Zn2SnSiP4 (space group I-4), C on Sn's site, in the growth that favours it most by ML-r²SCAN with HSE06 band edges (remark: further charges may be stable) => energy of defect formation with the Fermi level at the gap centre 2.39 eV
PrHg(100) [Pm-3m] on top of AlNbO4(110) [C2/m] by ML-r²SCAN+rVV10 with HSE06 band edges (remark: this method failed a lab check; 4f levels left out) => barrier height Φ_Bn 0.41 eV